Surrogate-model predictions

When a pair made of niobium replacing hafnium and fluorine replacing oxygen in ferroelectric orthorhombic HfO2 is calculated with estimated DFT-HSE06, the association energy for (F_{O}–Nb_{Hf})^• from F_{O}^• + Nb_{Hf}^× (isolated defects minus complex) is 0.05 eV.